- cubic zinc telluride (110)/tetragonal Ba2OTe(001) junction: ML-r²SCAN+rVV10 with HSE06 band edges valence band offset of ZnTe with respect to Ba2OTe 0.04 eV
- cubic copper niobium selenide (100)/tetragonal copper gallium diselenide (101) junction: ML-r²SCAN+rVV10 with HSE06 band edges valence band offset of Cu3NbSe4 with respect to CuGaSe2 -0.21 eV
- cubic hafnium oxide (111)/rhombohedral NaInS2(10-14) junction: ML-r²SCAN+rVV10 with HSE06 band edges valence band offset of HfO2 with respect to NaInS2 -1.36 eV
- cubic magnesium aluminate (110)/titanium dioxide (100) [P4_2/mnm] junction: ML-r²SCAN+rVV10 with HSE06 band edges valence band offset of MgAl2O4 with respect to TiO2 -0.38 eV
- cubic gallium arsenide (110)/tetragonal CaGeN2(001) junction, fit 2: ML-r²SCAN+rVV10 with HSE06 band edges valence band offset of GaAs with respect to CaGeN2 1.23 eV
- tetragonal strontium orthotitanate (001)/orthorhombic Ge2ON2(110) junction: ML-r²SCAN+rVV10 with HSE06 band edges valence band offset of Sr2TiO4 with respect to Ge2ON2 -0.29 eV
- hexagonal lithium arsenide (10-10)/cubic boron arsenide (100) junction: ML-r²SCAN+rVV10 with HSE06 band edges valence band offset of Li3As with respect to BAs -0.65 eV
- tetragonal gold(I) iodide (001)/tetragonal La2Pd2O5(100) junction: ML-r²SCAN+rVV10 with HSE06 band edges valence band offset of AuI with respect to La2Pd2O5 0.56 eV
- rhombohedral sodium yttrium sulfide (10-14)/monoclinic zirconium trisulfide (001) junction: ML-r²SCAN+rVV10 with HSE06 band edges valence band offset of NaYS2 with respect to ZrS3 0.97 eV
- cubic rubidium chloride (110)/cubic lead sulfide (100) junction: ML-r²SCAN+rVV10 with HSE06 band edges valence band offset of RbCl with respect to PbS -3.29 eV
- cubic calcium sulfide (100)/tetragonal tungsten trioxide (001) junction: ML-r²SCAN+rVV10 with HSE06 band edges valence band offset of CaS with respect to WO3 1.94 eV
- cubic sodium fluoride (100)/tetragonal copper gallium sulfide (110) junction: ML-r²SCAN+rVV10 with HSE06 band edges valence band offset of NaF with respect to CuGaS2 -4.22 eV